Values estimated by a neural network for possibly hypothetical materials.

[ML-r2SCAN] Li₉Ca₂MgOF₁₃ [I4/mmm]: hole mass (along c) = 8 m_e
[ML-r2SCAN] Rh3Mn2In2 [C2/m]: absorption of a small sphere in water (700 to 1350 nm) = 4.9 μm²/μm³
[ML-r2SCAN] CoGeTe [Pbca]: volume = 18 Å³ per atom
[ML-r2SCAN with HSE06 band edges] Mg₂Al₂Se₄S [P3m1], chlorine-for-sulfur substitution (ClS) (remark: further charges may be stable): transition level below conduction band (+1/0) = 0.0 eV
[ML-r2SCAN] Sr₃Cu₂Zn₇ [R3̄m]: interband ε2 (1 eV) = 41
[ML-r2SCAN] Sr7Ca14H36Br2Cl4 [P1]: vibrational free energy (200 K) = 96 meV/atom
[ML-r2SCAN+rVV10] Mo-ended cubic perovskite-type SrMoO₃ (001) covered by Re (0001) (remark: this method failed a lab check): work of adhesion (at most twice the metal's surface energy) = 3.0 J/m²
[ML-r2SCAN] Al₄CrIr₅ [P4/mmm]: formation energy with spin-orbit coupling = -0.8 eV/atom